ML-DFT-HSE06 predicts that V_{O} in FeLu3O6 [No. 148] (remark: further charges may be stable) has a (0/-1) level relative to the valence band maximum of 3.88 eV.

ML-DFT-HSE06 gives V_{In} in BeIn2S4Si [No. 2] (remark: further charges may be stable) a (0/-1) level relative to the valence band maximum of 0.10 eV.

ML-r²SCAN with HSE06 band edges predicts that Li_{Mg} in B2Ba2MgO6 [No. 166] (remark: further charges may be stable) has a (0/-1) level relative to the valence band maximum of 0.98 eV.

ML-DFT-HSE06 predicts that Mo_{Ti} in K2O3Ti [No. 63] (remark: further charges may be stable) has a (0/-1) level relative to the valence band maximum of 4.76 eV.

ML-r²SCAN+rVV10 with HSE06 band edges gives H_{i} in Au3Bi4Y3 [No. 220] (remark: further charges may be stable) a (0/-1) level relative to the valence band maximum of 0.64 eV.

ML-DD-RSH-CAM gives N_{S} in Ag2BeS4Sn [No. 82] (remark: further charges may be stable) a (0/-1) level relative to the valence band maximum of 0.97 eV.

ML-r²SCAN+rVV10 with HSE06 band edges predicts that Te vacancy in GeTe [Pnma] (remark: further charges may be stable) has a (0/-1) level relative to the valence band maximum of 0.21 eV.

ML-DFT-HSE06 gives C_{O} in BeMg3O4 [No. 31] (remark: further charges may be stable) a (0/-1) level relative to the valence band maximum of 3.85 eV.